A fitted model's guesses for real and hypothetical materials

* lead bismuth gallium oxide (Pb2BiGaO5) in Cmc21, #36: ML-r2SCAN + SOC r2SCAN-calculated gap including spin-orbit effects 2.06 eV
* La7Ce8Ta8AuH48 in R3m, #160: ML-r²SCAN Js 0.078 T
* NaAu3Sc4 in P4/mmm: ML-r²SCAN magnetization M 0.001 μB/atom
* ScPdRu intermetallic in Imma, #74: ML-r²SCAN Poisson's ratio 0.337